Predictions of a model fitted to DFT for known or invented materials (not calculations)

When a Sb(0001)/La-terminated La2SiO5(010) stack is calculated with ML-r2SCAN+rVV10 (remark: this method failed a lab check), the ideal work of separation (W_sep) is 0.36 J/m2.